Rough figures, taken from calculations and perturbed at random.

If you need the ΔE (main interface site → interfacial interstitial site) for Ge on (001)-oriented Si0.25Ge0.75 with S occupying Ge or Si lattice sites at the interface (incorporated dose: 1.59x10^14 at/cm2) (remark: the alloy is an ordered stand-in), approximate DFT-r2SCAN gives -0.03 eV.
For B incorporated on Ge or Si sites at the boundary between the Si0.5Ge0.5 layer and the underlying Si(001) (incorporated dose: 1.69x10^14 at/cm2) (remark: the alloy is an ordered stand-in), we find the approximate DFT-HSE06 energy difference ΔE for Si-site substitution in the first Si0.5Ge0.5 atomic layer, measured from the main interface site to be 0.00 eV.
At the approximate DFT-HSE06 level, the relative energy (Si site in the 2nd Si atomic layer vs. main interface site) for P incorporated on Ge or Si sites at the boundary between the Si0.5Ge0.5 layer and the underlying Si(001) (incorporated dose: 1.69x10^14 at/cm2) (remark: the alloy is an ordered stand-in) is about 0.0 eV.
Evaluating the relative energy ΔE (Si site, Si atomic layer 6, main interface site = 0) for C incorporated on Ge or Si sites at the boundary between the Si0.5Ge0.5 layer and the underlying Si(111) (incorporated dose: 1.95x10^14 at/cm2) (remark: the alloy is an ordered stand-in) with approximate DFT-r2SCAN gives about 0.04 eV.
Based on approximate DFT-r2SCAN, the ΔE (substituting for Ge in Ge atomic layer 7, with respect to the main interfacial site) for Tl in place of Ge at the interface of GaAs on Ge(001) (1.55×10¹⁴ per cm²) is estimated at 0.60 eV.
The short answer is that the approximate DFT-r2SCAN dopant energy on the Si lattice site in the second Si0.5Ge0.5 atomic layer from the interface, relative to the primary interface site for In incorporated on Ge or Si sites at the boundary between the Si0.5Ge0.5 layer and the underlying Si(111) (incorporated dose: 1.95x10^14 at/cm2) (remark: the alloy is an ordered stand-in) is -0.1 eV.
When In in place of Ge or Si at the interface of Si0.5Ge0.5 on Si(111) (1.95×10¹⁴ per cm²) (remark: the alloy is an ordered stand-in) is treated with approximate DFT-r2SCAN, the energy difference ΔE for Si-site substitution in bulk-like Si, measured from the main interface site is 0.20 eV.
Method: approximate DFT-r2SCAN; property: ΔE (substituting for Ge in Ge atomic layer 7, with respect to the main interfacial site); structure: GaAs on Ge(001) with Be incorporated on Ge sites at the interface (incorporated dose: 1.55x10^14 at/cm2); value: about 0.58 eV.
Approximate DFT-r2SCAN predicts the energy with respect to the main interfacial site when substituting for nitrogen in the fourth atomic layer of GaN for oxygen occupying the nitrogen site at the boundary between the Al0.25Ga0.75N layer and the underlying GaN(0001) (incorporated dose: 2.85x10^14 at/cm2) to be about 0.01 eV.
Turning to C incorporated on Ge or Si sites at the boundary between the Si0.5Ge0.5 layer and the underlying Si(001) (incorporated dose: 1.69x10^14 at/cm2) (remark: the alloy is an ordered stand-in), the approximate DFT-r2SCAN relative energy (Si site in the 2nd Si atomic layer vs. main interface site) amounts to 0.0 eV.
If approximate DFT-r2SCAN is used for Tl_Ge or Tl_Si at the interface between Si and the Si0.75Ge0.25(001) substrate (incorporated dose: 1.66x10^14 at/cm2) (remark: the alloy is an ordered stand-in), the resulting dopant energy on the Ge lattice site in the second Si0.75Ge0.25 atomic layer from the interface, relative to the primary interface site is about 0.1 eV.
For Ge incorporated on Al or Ga sites at the Al0.25Ga0.75N/GaN(0001) heterojunction interface (incorporated dose: 2.85x10^14 at/cm2), approximate DFT-r2SCAN gives the relative energy for Ga-site substitution in the 5th GaN atomic layer (main interface site taken as zero) as about 0.01 eV.
Approximate DFT-r2SCAN dopant energy on the As sublattice deep inside GaAs, relative to the primary interface site for S incorporated on As or P sites at the In0.5Ga0.5P/GaAs(001) heterojunction interface (incorporated dose: 1.56x10^14 at/cm2): 0.22 eV.
We consider Se incorporated on Ge or Si sites at the boundary between the Si0.5Ge0.5 layer and the underlying Si(110) (incorporated dose: 1.19x10^14 at/cm2) (remark: the alloy is an ordered stand-in), for which the approximate DFT-HSE06 dopant energy on the Ge sublattice deep inside Si0.5Ge0.5, relative to the primary interface site is about -0.1 eV.
